Approximate values from a learned model (not calculations)

compound; space group; case; theory; remark; result
YZrGe; #129; -; ML-GGA-PBEsol; -; predicted band gap 0.0 eV
CsCa9In3O10; C2/m; (110) surface; ML-r²SCAN+rVV10; -; surface energy 0.7 J/m²
La3Yb2Ag7Ir6; #227; (110)-oriented surface; ML-r²SCAN+rVV10; -; surface energy 1.6 J/m²
Ce3Pu3Sn2N2; Cmcm; -; ML-r²SCAN; -; predicted band gap 0.0 eV
HfZrNi2Pt9S12; #3; -; ML-r²SCAN+rVV10; -; plasma frequency 1.3 eV
a-Sn0.86B0.14O1.93; -; -; ML-r²SCAN with HSE06's shift; "a learned potential made the glass; this method failed a lab check"; predicted Tauc gap 2.4 eV
a-Ga0.83Mg0.17O1.415; -; -; ML-r²SCAN; a learned potential made the glass; predicted gap with tail states 3.2 eV
YAg7SnBi7Se24; #160; -; ML-HSE; -; predicted band gap 0.0 eV